# Estimates from a network trained on simulations for real and hypothetical materials

Q: What does ML-r2SCAN with hybrid band edges give for the a-La₀.₇Sr₀.₃O₁.₃₅–AlGaAs₂ interface (remark: a learned potential made the glass; this method failed a lab check)?
A: The electron barrier is 1.02 eV.

Q: What does ML-r2SCAN with hybrid band edges give for amorphous Sr0.8Hf0.2O1.2 on monolayer WS2 (remark: a learned potential made the glass; this method failed a lab check)?
A: The electron barrier is 3.07 eV.